Estimates, from a fitted model

ML-estimated E_g [electronvolts]
Sn2SbS1.57Se0.43I3, 1.55
Sn2In2Se5, 1.17
As0.06N0.94, 5.54
NaZnTe2ScSe, 1.22
PrSb3Se6, 0.80
FeCu0.9Ag0.1Se2, 0.19
SnS1.3Se0.7, 1.75
CaCd2N1.94P0.06, 1.26
Nb11K5O30, 3.64
Hf0.94Sn0.06O2, 5.71
PrCS, 2.02
AgH4C2N3O2, 4.10
K2CdGeS4, 3.26
Al2Li2SiS6, 4.43
Ga4As3N, 1.07
SnTe0.9As0.1, 0.22
CeSeF, 2.07
K2GeTe3 [Imm2], 1.06
Ba2NbLuS6 [Fm-3m], 1.42
Sr3Dy2P4S16, 3.14
In2SiCO7, 4.74
TaTm2Ce2HO9, 2.82
AlSb0.01As0.99, 2.13
Ba0.7Pb0.3S, 2.16